{"formula": "Zr2RuPdSb2", "sg": "I-42d", "xc": "ML-r²SCAN", "remark": "without LO-TO splitting", "highest zone-center phonon [cm⁻¹]": 224}
{"formula": "Ga2GeO5", "sg": "Pmc21", "xc": "ML-PBE0", "remark": "without LO-TO splitting", "highest zone-center phonon [cm⁻¹]": 926}
{"formula": "NiO2Rb", "sg": "C2/m, No. 12", "xc": "ML-r²SCAN+U", "remark": "without LO-TO splitting", "highest zone-center phonon [cm⁻¹]": 742}
{"formula": "gittinsite (CaO7Si2Zr)", "xc": "ML-r²SCAN", "remark": "without LO-TO splitting", "highest zone-center phonon [cm⁻¹]": 1054}
{"formula": "B8GeLi2Pt3S18Zn", "sg": "P-1, No. 2", "xc": "ML-r²SCAN", "remark": "without LO-TO splitting", "highest zone-center phonon [cm⁻¹]": 930}
{"formula": "AuBe35O36", "sg": "P3m1, No. 156", "xc": "ML-r²SCANh", "remark": "without LO-TO splitting", "highest zone-center phonon [cm⁻¹]": 1069}
{"formula": "AgAlSSe", "sg": "Cc, No. 9", "xc": "ML-r²SCAN+rVV10", "remark": "without LO-TO splitting", "highest zone-center phonon [cm⁻¹]": 436}
{"formula": "GeNi2Sc", "sg": "Fm-3m, No. 225", "xc": "ML-r²SCAN", "remark": "without LO-TO splitting", "highest zone-center phonon [cm⁻¹]": 260}
{"formula": "BiO41Sn4Ti17W", "sg": "R3, No. 146", "xc": "ML-r²SCAN", "remark": "without LO-TO splitting", "highest zone-center phonon [cm⁻¹]": 806}
{"formula": "FeHfNiSn", "sg": "F-43m, No. 216", "xc": "ML-r²SCAN", "remark": "without LO-TO splitting", "highest zone-center phonon [cm⁻¹]": 210}
{"formula": "Ba2MnSO6", "sg": "C2/m", "xc": "ML-r²SCAN+U", "remark": "without LO-TO splitting", "highest zone-center phonon [cm⁻¹]": 885}
{"formula": "Mg2O2Se2Sn", "sg": "P1, No. 1", "xc": "ML-r²SCAN", "remark": "without LO-TO splitting", "highest zone-center phonon [cm⁻¹]": 585}
{"formula": "Hg4MgSe5", "sg": "I-4m2, No. 119", "xc": "ML-r²SCAN", "remark": "without LO-TO splitting", "highest zone-center phonon [cm⁻¹]": 281}
{"formula": "Li2AgF6", "sg": "P21/c", "xc": "ML-r²SCAN", "remark": "without LO-TO splitting", "highest zone-center phonon [cm⁻¹]": 577}
{"formula": "F8IrPdTl2", "sg": "Cm, No. 8", "xc": "ML-r²SCAN", "remark": "without LO-TO splitting", "highest zone-center phonon [cm⁻¹]": 600}
{"formula": "GeSe4TeW2", "sg": "P3, No. 143", "xc": "ML-r²SCAN", "remark": "without LO-TO splitting", "highest zone-center phonon [cm⁻¹]": 303}